# Neural-network predictions

| compound | symmetry | functional | work function Φ [eV] |
|---|---|---|---|
| NdScCrB6(311) surface | Pbam | ML-r²SCAN | 3.70 |